Values estimated by a neural network for possibly hypothetical materials (not calculations):

Calculations on Fe59Hf23Co18 amorphous alloy with ML-DFT-r2SCAN (remark: a learned potential made the glass; the modulus is about 15% above a fully relaxed glass's) yield a Young modulus of 133 GPa.
Calculations on a neutral chromium vacancy in B2Cr5 [I4/mcm] (Cr-rich) with ML-DFT-r2SCAN yield a formation energy E_f of 2.31 eV.
Calculations on F on Se's site in Mg6Se5O [C2/m] (in the growth that favours it most) with ML-r2SCAN with HSE06 band edges (remark: further charges may be stable) yield a formation energy (EF = Eg/2) of 0.21 eV.
Calculations on AuPd4Sc5 [P4/mmm] with ML-DFT-r2SCAN yield a predicted VBM–CBM gap of 0.00 eV.
With ML-r2SCAN with HSE06 band edges, we obtain for an interstitial beryllium atom in GaInO3 [R-3] (in the growth that favours it most) (remark: further charges may be stable) a formation energy (EF = Eg/2) of -1.00 eV.
Calculations on a-K0.41W0.3Sr0.29O0.833N0.374 with ML-DFT-r2SCAN (remark: a learned potential made the glass) yield a static dielectric constant of 10.3.
Calculations on a-Al2O3 covered by PtZn with ML-DFT-r2SCAN (remark: a learned potential made the glass; this method failed a lab check) yield an effective work function of 4.33 eV.
With ML-r2SCAN+rVV10 with HSE06 band edges, we obtain for Zn(10-10)/1L MoS2 (remark: this method failed a lab check) an n-type SBH of 0.47 eV.